Machine-learning estimates, not calculations

According to surrogate HSE06, the Al_Mo substitutional defect directly beside one Cl atom in place of a host S atom in bulk 2H-MoS2 has a binding energy of the pair in charge state -1 of 1.52 eV.
At the ML-estimated r2SCAN level, Y interstitial [+3] in GaAs [F-43m] (zinc-blende) shows an activation energy for migration of 1.55 eV.